Estimated by a model fitted to DFT

According to surrogate r²SCAN+rVV10, the NbTe₂(201̄)/ZrS₂(0001) interface (remark: this method failed a lab check: work of separation) has a work per unit area to separate the interface into two free surfaces of 0.34 J/m².
According to surrogate r²SCAN+rVV10, Im-3m Fe(110) on Cmcm SrSn(010) has a work per unit area to separate the interface into two free surfaces of 1.68 J/m².
According to surrogate r²SCAN+rVV10, the β-Co(100)/Ba₂PbO₄(112) interface (remark: this method failed a lab check: work of separation) has a work per unit area to separate the interface into two free surfaces of 2.14 J/m².
According to surrogate r²SCAN+rVV10, CuAu(101) on ZrN(110) (rock salt structure) (remark: this method has passed no lab check, and failed one on pairs that react) has a reversible work per unit area to separate the interface into two free surfaces of 2.82 J/m².
At the surrogate r²SCAN+rVV10 level, the VP(101̄0)/YSb(100) interface shows a work per unit area to separate the interface into two free surfaces of 1.16 J/m².
At the surrogate r²SCAN+rVV10 level, P63/mmc Pm(0001) on I-42d CuInS2(101) (remark: this method failed a lab check: work of separation) shows a work per unit area to separate the interface into two free surfaces of 2.7 J/m².
At the surrogate r²SCAN+rVV10 level, C2/m TaSb2(20-1) on P63/mmc Sr(0001) shows a work per unit area to separate the interface into two free surfaces of 1.79 J/m².
At the surrogate r²SCAN+rVV10 level, the PtCoO₂(0001)/Nb₅Si₃(101) interface shows a work per unit area to separate the interface into two free surfaces of 6.3 J/m².
According to surrogate r²SCAN+rVV10, Pmn21 Cu2CdSiSe4(010) on Pnma YF3(101) has a work per unit area to separate the interface into two free surfaces of 0.34 J/m².
At the surrogate r²SCAN+rVV10 level, the Cu₂ZnSiTe₄(110)/KLaS₂(101̄4) interface shows a work per unit area to separate the interface into two free surfaces of 0.52 J/m².
According to surrogate r²SCAN+rVV10, a film of Y(0001) on B-terminated Mo₂B(001) (remark: this method has passed no lab check, and failed one on pairs that react) has a reversible work per unit area to separate the interface into two free surfaces of 3.55 J/m².
At the surrogate r²SCAN+rVV10 level, the HfSiS(001)/ZrGeO₄(001) interface (remark: this method failed a lab check: work of separation) shows a work per unit area to separate the interface into two free surfaces of 1.43 J/m².